Machine-learning estimates, not calculations

wurtzite GaN, Zn at a site normally held by Ga immediately neighbouring the Lu-on-Ga substitution by ML-predicted HSE06 → neutral complex dissociation energy 0.11 eV
wurtzite AlN (P63mc), Cl_N-Mn_i complex by estimated HSE06 → binding energy (positive if they attract) (Cl_N(0) + Mn_i(-1) → Cl_N–Mn_i(-1)) 0.88 eV
4H-SiC, Si-site Sc with an adjacent Si vacancy [+1] by ML-predicted HSE06 → migration energy 5.84 eV
C (Fd-3m), Li_C + V_C complex, q = +1, diamond-cubic by ML-predicted HSE06 → kinetic barrier to long-range diffusion 5.88 eV
β-Ga2O3, Cu_i interstitial beside a silicon atom occupying a gallium site by ML-estimated HSE06 (remark: shallow levels aren't counted) → CBM-referenced depth of ε(+2/0) 0.48 eV
diamond cubic Si (Fd-3m), nearest-neighbour configuration of one Mn atom in an interstitial position and interstitial Mn by ML-predicted HSE06 → binding energy (attraction positive) for Mn_i(0) + Mn_i(+1) → Mn_i–Mn_i(+1) 1.04 eV
monoclinic ZrO2 (P21/c), As_O-P_Zr pair by ML-HSE06 → equilibrium binding energy at mid-gap 1.98 eV
zinc-blende InP, N interstitial immediately neighbouring a single In vacancy by ML-estimated HSE06 → binding energy (positive if they attract) (v_In(-2) + N_i(0) → v_In–N_i(-2)) 1.62 eV
monoclinic HfO2 (P21/c), missing oxygen atom paired with an extra, interstitial beryllium atom by ML-estimated HSE06 (remark: shallow levels aren't counted) → transition level above valence band (-1/-2) 5.34 eV
corundum (Al2O3), vacancy left by a missing Al atom paired with the Li_i defect at nearest-neighbour distance by ML-HSE06 → binding energy of the pair in charge state +3 0.49 eV
α-quartz SiO2, substitutional zinc on the silicon sublattice beside substitutional lithium on the silicon sublattice by surrogate HSE06 → binding energy for E_F pinned at the conduction band's bottom -3.04 eV
bixbyite Y2O3, extra, interstitial fluorine atom beside tungsten replacing an yttrium atom by ML-estimated HSE06 → binding energy of the neutral pair 3.76 eV
Hf0.5Zr0.5O2 in hafnia's polar orthorhombic form, with Hf and Zr in alternate (001) planes, vacancy on the Hf sublattice immediately neighbouring B occupying one Hf site by ML-estimated HSE06 (remark: shallow levels aren't counted) → -1/-2 ionization level above the VBM 1.79 eV
ZB GaAs, Al on the Ga site next to interstitial C by ML-estimated HSE06 → pair binding energy for a Fermi level at the conduction band's bottom 0.3 eV